Rb3InP2 in P-1, 300 K; ML-r²SCAN+rVV10; median lifetime of the phonons responsible for heat conduction: 8 ps
Cs2Ca3Cl8 in C2/m; ML-r²SCAN+rVV10; estimated E_g^dir (with SOC): 5.8 eV
La2Al5Cr5Fe6Rh6 in P6/mmm; ML-r2SCAN meta-GGA; elastic stiffness constant C12: 86 GPa
Y2PdSn6 in Cmmm; ML-r2SCAN meta-GGA; v_m: 2.6 km s⁻¹
SrCuAs2O7 in P21/c; ML-r2SCAN meta-GGA; d ln M/d ln V: 0.0
TlBiF4 in I41/a; ML-r2SCAN meta-GGA; density-of-states mass of conduction electrons: 2.2 m0
Ba7InSi40 in Pbcm; ML-r2SCAN meta-GGA; shear wave velocity: 3.7 km s⁻¹
Ba2CaZnP2O in P21/c; ML-HSE06 hybrid DFT; refractive index (RI): 2.6